Properties predicted by machine learning for materials that may not exist (not simulated directly).

ML-r²SCAN+rVV10 predicts that the CaWO₄ (001)/Ag (111) interface (remark: this method failed a lab check) has a work of separation of 0.45 J m⁻².
ML-r²SCAN+rVV10 gives the CaSnO₃ (001)/Mg (0001) interface (remark: this method failed a lab check) a work of separation of 2.56 J m⁻².